{"formula": "FeIrBa6", "sg": "No. 12", "case": "barium vacancy (V(Ba)) diffusion, path: the easiest", "xc": "ML-r2SCAN+rVV10 on a learned potential's paths", "diffusion energy barrier [eV]": 0.50}
{"formula": "TaSe2", "sg": "No. 160", "case": "selenium vacancy (V(Se)) diffusion, path: the easiest", "xc": "ML-r2SCAN+rVV10 on a learned potential's paths", "diffusion energy barrier [eV]": 1.38}
{"formula": "Zn3SrS4", "sg": "No. 121", "case": "zinc vacancy (V(Zn)) diffusion, ion charge: 2, path: the easiest", "xc": "ML-HSE06 on a learned potential's paths", "diffusion energy barrier [eV]": 0.90}
{"formula": "Sr2MgWO6", "sg": "No. 14", "case": "Mg(i) migration, ion charge: 2, path: the easiest", "xc": "ML-r2SCAN on a learned potential's paths", "diffusion energy barrier [eV]": 0.87}
{"formula": "Lu8Al2CdSnBi6As4", "sg": "No. 1", "case": "As(i) migration, path: the easiest", "xc": "ML-r2SCAN+rVV10 on a learned potential's paths", "diffusion energy barrier [eV]": 0.83}
{"formula": "Ba2MgO4", "sg": "No. 139", "case": "oxygen vacancy (V(O)) diffusion, ion charge: -2, path: the easiest", "xc": "ML-r2SCAN+U on a learned potential's paths", "diffusion energy barrier [eV]": 0.91}
{"formula": "La3BeCrS7", "sg": "No. 173", "case": "sulfur vacancy (V(S)) diffusion, ion charge: -2, path: the easiest", "xc": "ML-r2SCAN+rVV10 on a learned potential's paths", "diffusion energy barrier [eV]": 1.08}
{"formula": "NaMoO4", "sg": "No. 15", "case": "sodium vacancy (V(Na)) diffusion, ion charge: 3, path: the easiest", "xc": "ML-r2SCAN+U on a learned potential's paths", "diffusion energy barrier [eV]": 0.79}
{"formula": "MgS", "sg": "No. 225", "case": "S(i) migration, path: the easiest", "xc": "ML-r2SCAN on a learned potential's paths", "diffusion energy barrier [eV]": 0.24}
{"formula": "MgCeF6", "sg": "No. 166", "case": "fluorine vacancy (V(F)) diffusion, ion charge: -1, path: the easiest", "xc": "ML-HSE06 on a learned potential's paths", "diffusion energy barrier [eV]": 0.27}
{"formula": "Y9In6S10", "sg": "P-1", "case": "Y migration by the interstitial mechanism, path: the easiest", "xc": "ML-r2SCAN on a learned potential's paths", "diffusion energy barrier [eV]": 1.60}
{"formula": "In4Te3", "sg": "Pnnm", "case": "Te migration by the interstitial mechanism, path: the easiest", "xc": "ML-HSE06 on a learned potential's paths", "diffusion energy barrier [eV]": 0.65}
{"formula": "AsSe2", "sg": "P63/mmc", "case": "Se migration by the vacancy mechanism, charge: -2, path: the easiest", "xc": "ML-r2SCAN+rVV10 on a learned potential's paths", "diffusion energy barrier [eV]": 0.74}
{"formula": "Ca2Si7O16", "sg": "No. 117", "case": "calcium vacancy (V(Ca)) diffusion, ion charge: 2, path: the easiest", "xc": "ML-HSE06 on a learned potential's paths", "diffusion energy barrier [eV]": 1.72}
{"formula": "CaB2O4", "sg": "No. 62", "case": "Ca(i) migration, ion charge: 2, path: the easiest", "xc": "ML-r2SCAN on a learned potential's paths", "diffusion energy barrier [eV]": 1.64}
{"formula": "Ag6Mo2O9", "sg": "No. 166", "case": "molybdenum vacancy (V(Mo)) diffusion, ion charge: 1, path: the easiest", "xc": "ML-r2SCAN on a learned potential's paths", "diffusion energy barrier [eV]": 1.88}
{"formula": "SrThP2", "sg": "I41/amd", "case": "Sr migration by the interstitial mechanism, charge: 3, path: the easiest", "xc": "ML-r2SCAN on a learned potential's paths", "diffusion energy barrier [eV]": 0.77}
{"formula": "Ca2FeTaO6", "sg": "P21/c", "case": "O migration by the vacancy mechanism, charge: -2, path: the easiest", "xc": "ML-r2SCAN+U on a learned potential's paths", "diffusion energy barrier [eV]": 1.00}
{"formula": "UZn2CdSe3O3", "sg": "C2/c", "case": "Cd migration by the vacancy mechanism, charge: 2, path: the easiest", "xc": "ML-HSE06 on a learned potential's paths", "diffusion energy barrier [eV]": 0.89}
{"formula": "BeAs2O6", "sg": "No. 136", "case": "oxygen vacancy (V(O)) diffusion, ion charge: 1, path: the easiest", "xc": "ML-r2SCAN on a learned potential's paths", "diffusion energy barrier [eV]": 1.50}
{"formula": "Pt", "sg": "No. 166", "case": "platinum vacancy (V(Pt)) diffusion, path: the easiest", "xc": "ML-r2SCAN on a learned potential's paths", "diffusion energy barrier [eV]": 1.18}
{"formula": "Bi2O3", "sg": "No. 166", "case": "Bi(i) migration, ion charge: 3, path: the easiest", "xc": "ML-r2SCAN+rVV10 on a learned potential's paths", "diffusion energy barrier [eV]": 0.87}
{"formula": "MgAl2O4", "sg": "No. 227", "case": "magnesium vacancy (V(Mg)) diffusion, ion charge: 2, path: the easiest", "xc": "ML-r2SCAN on a learned potential's paths", "diffusion energy barrier [eV]": 0.69}
{"formula": "RbBaSbSe4", "sg": "No. 11", "case": "Sb(i) migration, ion charge: 1, path: the easiest", "xc": "ML-HSE06 on a learned potential's paths", "diffusion energy barrier [eV]": 0.44}
{"formula": "Li7ScB28", "sg": "No. 55", "case": "boron vacancy (V(B)) diffusion, path: the easiest", "xc": "ML-r2SCAN on a learned potential's paths", "diffusion energy barrier [eV]": 1.19}
{"formula": "Sr2V5O9", "sg": "No. 123", "case": "oxygen vacancy (Vac(O)) diffusion, path: the easiest", "xc": "ML-r2SCAN on a learned potential's paths", "diffusion energy barrier [eV]": 0.89}
{"formula": "CdGa2Se4", "sg": "No. 82", "case": "Ga(i) migration, ion charge: 1, path: the easiest", "xc": "ML-r2SCAN on a learned potential's paths", "diffusion energy barrier [eV]": 1.02}
{"formula": "Nb11Fe2Mo5Rh", "sg": "Pmn21", "case": "Nb migration by the vacancy mechanism, path: the easiest", "xc": "ML-r2SCAN on a learned potential's paths", "diffusion energy barrier [eV]": 0.98}
{"formula": "La12OCl34", "sg": "P-1", "case": "La migration by the vacancy mechanism, charge: 2, path: the easiest", "xc": "ML-HSE06 on a learned potential's paths", "diffusion energy barrier [eV]": 2.01}
{"formula": "TiCo", "sg": "No. 227", "case": "titanium vacancy (V(Ti)) diffusion, path: the easiest", "xc": "ML-r2SCAN on a learned potential's paths", "diffusion energy barrier [eV]": 0.72}
{"formula": "Ba2SrPr4Ta4Co2S18", "sg": "Pnma", "case": "Ba migration by the interstitial mechanism, charge: 1, path: the easiest", "xc": "ML-r2SCAN on a learned potential's paths", "diffusion energy barrier [eV]": 1.42}
{"formula": "Be2Nb5O9", "sg": "No. 123", "case": "O(i) migration, path: the easiest", "xc": "ML-r2SCAN on a learned potential's paths", "diffusion energy barrier [eV]": 0.73}